Output of a DFT surrogate for real and hypothetical materials.

1. ZnAlGeAs3 in Cm: ML-r2SCAN and r2SCAN+rVV10 ε(0) 13
2. MnHgSe2 in Pmn21: ML-r2SCAN+rVV10 ε(0) 15
3. BaSe4O13 in C2/m: ML-r²SCAN ε(0) 8
4. CrMnMoF6 in P321: ML-r2SCAN+U, with HSE06's ε∞ ε(0) 6.4
5. B3ONSe2 in C2/m: ML-r2SCAN and HSE06 ε(0) 5.6
6. LiNa2BN2 in I4/mmm: ML-r²SCAN ε(0) 8
7. CaMnAl2O6 in P21: ML-r2SCAN+U, with HSE06's ε∞ ε(0) 12
8. Ag2HgSiTe2S2 in C2: ML-r2SCAN and r2SCAN+rVV10 ε(0) 15
9. Al2SiAg2HgS7 in P21/m: ML-r²SCAN ε(0) 10
10. BaSi2B2S7 in Cc: ML-r2SCAN and r2SCAN+rVV10 ε(0) 8
11. CaLa2O4 in C2/c: ML-r²SCAN ε(0) 24
12. Tl2PbNb2O7 in C2: ML-r²SCAN ε(0) 68
13. trirutile-type Li2TiF6: ML-r²SCAN ε(0) 9
14. PtGeO4 in P-1: ML-r²SCAN ε(0) 12
15. Ca3ZrV8Zn4O25 in P-1: ML-r2SCAN+U and HSE06 ε(0) 25
16. KCuAl2Te4 in I-4: ML-r2SCAN and r2SCAN+rVV10 ε(0) 9
17. EuPO4 in I41/amd: ML-r²SCAN ε(0) 10
18. Cu2OSiSeS3 in Pmn21: ML-r2SCANh ε(0) 8
19. K2Al2Sb2O7 in P-3m1: ML-r²SCAN ε(0) 7
20. Ag6Re2O8TeS in P21: ML-r2SCAN+U, with HSE06's ε∞ ε(0) 9
21. YAuSnTe3 in R-3m: ML-r2SCAN and r2SCAN+rVV10 ε(0) 43
22. Sr2TiSiO6 in C2: ML-r2SCANh ε(0) 25
23. BaMgGe2O6 in C2/c: ML-r²SCAN ε(0) 10
24. Ba2Al2CrBiO8 in P21/m: ML-r2SCANh ε(0) 15